Calculated results with some random noise added

With approximate HSE06, we obtain for an Al_Si substitution next to substitutional Si on the N sublattice in beta-Si3N4 [P63/m] a binding energy (positive if they attract) (Al_Si(-1) + Si_N(-1) → Al_Si–Si_N(-2)) of -1.39 eV.